Approximate values from a learned model for real and hypothetical materials (not first-principles results).

When CaS(100)/LaRhO3(110) is calculated with ML-r²SCAN+rVV10 with HSE06 band edges, the valence band step from the substrate to the film is -0.19 eV.

When ZnPtLaGe2 (I-4m2) is calculated with ML-DFT (r2SCAN), the bare plasma frequency ω_pl is 4.28 eV.

We ran ML-r²SCAN+rVV10 on Cs3BrCl2 (Cc) and found that its hole effective mass m_p* is 7.6 m0.

We ran ML-DFT (r2SCAN) on the (11-2) face of Cu2ZrCs2Te2As2 (C2/m) and found that its valence band maximum below the vacuum level is 3.69 eV.

We ran ML-DFT (r2SCAN) on the (103) face of Ga4Ti2Au (I4/mmm) and found that its E_surf is 1.35 J m⁻².

We ran ML-PBE0 on Ba7PO16 (Cm) and found that its E_form is -2.07 eV per atom.

We ran ML-r²SCAN+rVV10 on melt-quenched amorphous Zr–Ta–O (28.8 at.% Zr, 3.9 at.% Ta and 67.3 at.% O) (remark: a learned potential made the glass) and found that its density is 5.90 g/cm³.

We ran ML-DFT (r2SCAN) on lanthanum in rhodium at 800 K and found that its ΔG_seg (bulk → GB) is -1.79 eV.

When PtIr2AgNiBa3 (R-3) is calculated with ML-hybrid DFT (HSE06), the estimated band gap E_g is 0.00 eV.

When a dilute Ir solute in zirconium (Zr) (P6/mmm) is calculated with ML-DFT (r2SCAN), the ΔH_sol (elemental solute reference) is -0.76 eV.

We ran ML-DFT (r2SCAN) on Rb22Ca3In4As4O14 (P-1) and found that its rigidity modulus is 11.3 GPa.

We ran ML-r²SCAN+rVV10 on Ti6Tc3SnO20 (Cmm2) and found that its rigidity modulus is 107 GPa.

We ran ML-DFT (r2SCAN) on the (101) surface of Co2Pt3 (I4/mmm) and found that its WF is 4.87 eV.

When BiNa2K (Fm-3m) is calculated with ML-r²SCAN+rVV10, the E_form is -0.51 eV per atom.

When Hf2PbBaSe6 (Pmn2_1) is calculated with ML-HSEsol, the E_form is -1.50 eV per atom.

We ran ML-DFT (r2SCAN) on melt-quenched amorphous Si–Sc–O (30.5 at.% Si, 3.4 at.% Sc and 66.1 at.% O) (remark: a learned potential made the glass) and found that its estimated E_gap (incl. tail states) is 4.82 eV.

When BeLi2SeS (P3m1) is calculated with ML-DFT (r2SCAN), the static k value is 8.7.

When ReScCaO6 (P-31c) is calculated with ML-DFT (r2SCAN) (remark: without LO-TO splitting), the highest-frequency Γ mode without LO–TO splitting is 801 cm-1.

We ran ML-r²SCAN, quasi-harmonic to first order on HfOsGe (C2/m) and found that its mean linear thermal expansion coefficient at 300 K from r2SCAN is 7.1 ×10⁻⁶ K⁻¹.

We ran ML-DFT (r2SCAN) on the (100) face of GaNb5B2 (I4/mcm) and found that its E_ads(H) from r2SCAN is -1.25 eV.

When PdZn deposited on 4H-SiC(000-1) is calculated with ML-DFT (r2SCAN), the interface energy per unit area is 1.69 J m⁻².

When Ag3Mg (Cmmm) is calculated with ML-DFT (r2SCAN), the estimated band gap E_g is 0.00 eV.

We ran ML-r²SCAN+U on ErInO4 (I4122) and found that its hole effective mass m_p* is 2.38 m0.

We ran ML-r²SCAN+U+rVV10 on Mo5Ag2Zr3F30 (P1) and found that its E_form is -3.04 eV per atom.

We ran ML-TASK on tribarium tungstate (Ba3WO6) (C2/m) and found that its estimated band gap E_g is 3.75 eV.

We ran ML-DFT (r2SCAN) on Co5AgS8 (F-43m) and found that its rigidity modulus is 44.1 GPa.

When La4O4Se3(110) covered by Ca3GeO(001) is calculated with ML-r²SCAN+rVV10 (remark: this method failed a lab check), the ideal work of separation is 1.41 J m⁻².

When Li2KSiF8 (P-1) is calculated with ML-DFT (r2SCAN), the hole effective mass m_p* is 12.8 m0.

We ran an ML model of the study of adsorption in HSE06 (starting from r²SCAN's structures) on the (110) face of magnesium germanium phosphide (MgGeP2) (I-42d) and found that its adsorption energy E_ads of CO calculated with the HSE06 hybrid functional is -0.48 eV.

When Sc3Cu2TlTe6 (C2/m) is calculated with ML-r²SCAN+rVV10 (remark: without LO-TO splitting), the highest-frequency Γ mode without LO–TO splitting is 248 cm-1.

We ran ML-DFT (r2SCAN) on the (010) face of MoEr2O6 (C2/c) and found that its E_surf is 0.93 J m⁻².

When calcium silicon nitride (CaSiN2) (R-3m) is calculated with ML-r²SCAN+rVV10, the rigidity modulus is 135 GPa.